ML-r2SCAN meta-GGA predicts that crystalline PtTa/a-HfO₂, with 7 O/nm² at the interface (remark: a learned potential made the glass; this method failed a lab check) has an effective metal work function of 4.84 eV. ML-r2SCAN meta-GGA gives Pd3Hf on amorphous SiO2 (remark: a learned potential made the glass; this method failed a lab check) an effective metal work function of 4.26 eV. ML-r2SCAN meta-GGA gives AuLu/a-HfO₂ (remark: a learned potential made the glass; this method failed a lab check) an effective metal work function of 3.38 eV. ML-r2SCAN meta-GGA predicts that crystalline WAlN₂/a-ZrO₂, with 7 O/nm² at the interface (remark: a learned potential made the glass; this method failed a lab check) has an effective metal work function of 4.52 eV. ML-r2SCAN meta-GGA gives largely disordered Ba₃Ir/a-ZrO₂, with 4.5 O/nm² at the interface (remark: a learned potential made the glass; this method failed a lab check) an effective metal work function of 3.37 eV. ML-r2SCAN meta-GGA gives crystalline Ni₃Al/a-HfSiO₄, with 4.5 O/nm² at the interface (remark: a learned potential made the glass; this method failed a lab check) an effective metal work function of 5.25 eV. ML-r2SCAN meta-GGA gives Co3Ru on amorphous HfO2 (remark: a learned potential made the glass; this method failed a lab check) an effective metal work function of 4.33 eV. ML-r2SCAN meta-GGA gives AgNi/a-Al₂O₃ (remark: a learned potential made the glass; this method failed a lab check) an effective metal work function of 4.12 eV.